# Output of a DFT surrogate for known or invented materials (not first-principles results)

When the Fe–Ta exchange defect in orthorhombic FeTaS in #62 (charge: 0) is calculated with ML-r²SCAN, the E_f (close antisite pair) is 2.47 eV.
When the Zr–Ge exchange defect in tetragonal Zr3GeO8 in #121 (charge: 0) is calculated with ML-r²SCAN, the E_f (close antisite pair) is 1.25 eV.
We ran ML-r²SCAN on the Ti–Sb exchange defect in trigonal TiTlSbMo3O11 in #149 (charge: 0) and found that its E_f (close antisite pair) is 1.14 eV.
We ran ML-r²SCAN on the Zr–Rh exchange defect in orthorhombic GaRh2Zr2 in #71 (charge: 0) and found that its E_f (close antisite pair) is 2.01 eV.
We ran ML-r²SCAN on the Fe–Ge exchange defect in tetragonal Fe4Ge in #87 (charge: 0) and found that its E_f (close antisite pair) is 0.14 eV.
When the Li–Ge exchange defect in monoclinic LiGeAsSe3 in #9 (charge: 0) is calculated with ML-r²SCAN, the E_f (close antisite pair) is 0.37 eV.
When the Ba–Rh exchange defect in orthorhombic Rh2BaP4 in #70 (charge: 0) is calculated with ML-r²SCAN, the E_f (close antisite pair) is 5.12 eV.
When the S–Ag exchange defect in tetragonal WAg2S4 in #121 (charge: 0) is calculated with ML-r²SCAN+rVV10, the E_f (close antisite pair) is 2.60 eV.
When Co and Ga on each other's sites in VCoGa in Pnma (charge: 0) is calculated with ML-r²SCAN, the E_f (close antisite pair) is 0.87 eV.
When Al and S on each other's sites in AlS in R-3m (charge: 0) is calculated with ML-r²SCAN+rVV10, the E_f (close antisite pair) is 5.44 eV.
When the Au–Zr exchange defect in orthorhombic AuZr3 in #63 (charge: 0) is calculated with ML-r²SCAN, the E_f (close antisite pair) is 1.37 eV.
When the Mg–Zr exchange defect in triclinic (H3O)2MgZr2(SeO4)6·2H2O in #1 (charge: 0) is calculated with ML-r²SCAN+rVV10, the E_f (close antisite pair) is 0.58 eV.
We ran ML-r²SCAN on the Ti–Hf exchange defect in rhombohedral Ti2Hf2N3 in #166 (charge: 0) and found that its E_f (close antisite pair) is 0.04 eV.
We ran ML-r²SCAN on the Ge–Ta exchange defect in monoclinic Ca7Ge2TaN9 in #11 (charge: 0) and found that its E_f (close antisite pair) is 1.62 eV.
When the In–Cu exchange defect in tetragonal Cu8GaIn4B3Se16 in #121 (charge: 0) is calculated with ML-r²SCAN, the E_f (close antisite pair) is 0.84 eV.
When the La–Ta exchange defect in orthorhombic TaLa3O7 in #63 (charge: 0) is calculated with ML-r²SCAN, the E_f (close antisite pair) is 2.35 eV.
When the Rh–Ir exchange defect in monoclinic IrRh in #12 (charge: 0) is calculated with ML-r²SCAN, the E_f (close antisite pair) is -0.03 eV.
We ran ML-r²SCAN+rVV10 on the As–Mg exchange defect in monoclinic ordered Mg0.5Cd0.5As2 in #7 (charge: 0) and found that its E_f (close antisite pair) is 2.13 eV.
When the Ag–Au exchange defect in cubic Ag3Au in #221 (charge: 0) is calculated with ML-r²SCAN, the E_f (close antisite pair) is 0.10 eV.
We ran ML-r²SCAN on the Mg–Rh exchange defect in tetragonal RhMgSr in #129 (charge: 0) and found that its E_f (close antisite pair) is 1.54 eV.
We ran ML-r²SCAN on the Dy–B exchange defect in cubic Pb4Dy12B3C in #229 (charge: 0) and found that its E_f (close antisite pair) is 5.00 eV.
We ran ML-r²SCAN on the Sm–Ti exchange defect in orthorhombic TiSm2O5 in #62 (charge: 0) and found that its E_f (close antisite pair) is 3.32 eV.
When the Bi–Mg exchange defect in tetragonal MgGe2Bi2 in #139 (charge: 0) is calculated with ML-r²SCAN+rVV10, the E_f (close antisite pair) is 0.57 eV.
When the Cu–Ga exchange defect in tetragonal Ga4Cu15Si in #123 (charge: 0) is calculated with ML-r²SCAN, the E_f (close antisite pair) is 0.07 eV.
We ran ML-r²SCAN on V and Zn on each other's sites in Zn4V2O9 in P21 (charge: 0) and found that its E_f (close antisite pair) is 2.03 eV.
When the Bi–Ba exchange defect in tetragonal ordered Ba6Bi3Sb0.5As0.5 in #140 (charge: 0) is calculated with ML-r²SCAN+rVV10, the E_f (close antisite pair) is 3.90 eV.
We ran ML-r²SCAN on Ce and Zn on each other's sites in CeZn3As3 in Ama2 (charge: 0) and found that its E_f (close antisite pair) is 2.57 eV.
When the O–Al exchange defect in orthorhombic MoAlInO6 in #60 (charge: 0) is calculated with ML-r²SCAN, the E_f (close antisite pair) is 8.14 eV.
When the Mo–Sn exchange defect in tetragonal MoSn2O6 in #136 (charge: 0) is calculated with ML-r²SCAN+U, the E_f (close antisite pair) is -0.17 eV.
We ran ML-r²SCAN on the Al–Mg exchange defect in tetragonal AlRh5Mg2B2 in #127 (charge: 0) and found that its E_f (close antisite pair) is 1.34 eV.
We ran ML-r²SCAN on the Hf–Zr exchange defect in tetragonal ordered BaZr0.125Hf0.875O3 in #107 (charge: 0) and found that its E_f (close antisite pair) is -0.04 eV.
We ran ML-r²SCAN+rVV10 on the V–S exchange defect in monoclinic Mo2VS4 in #12 (charge: 0) and found that its E_f (close antisite pair) is 6.26 eV.